At the ML-r²SCAN level, TbPtAg (P-62m) shows an electrical resistivity at 300 K of 26.8 μΩ cm.
At the ML-r²SCAN level, Ca2Zr6VAs7O34 (No. 2) shows an average electron effective mass of 29 mₑ.
According to ML-r2SCAN+rVV10, Hg2Ge2As3F (No. 5) (remark: without LO-TO splitting) has a highest optical phonon frequency at Γ of 383 cm-1.
At the ML-HSE06 + spin-orbit coupling level, the CdSe0.125S0.875/Ga0.25In0.75P heterojunction on a (001) InP substrate (remark: this method failed a lab check) shows a valence-band edge of CdS0.875Se0.125 above that of In0.75Ga0.25P of -0.86 eV.